| Compound | Space group | Method | Remark | Result |
|---|---|---|---|---|
| crystalline Pd3Hf on amorphous Al2O3 with 7 O/nm² between them | - | ML-r²SCAN | a learned potential made the glass; this method failed a lab check | effective work function 5.23 eV |
| PbBO3 | C2/c | ML-HSE06 | - | predicted band gap 2.61 eV |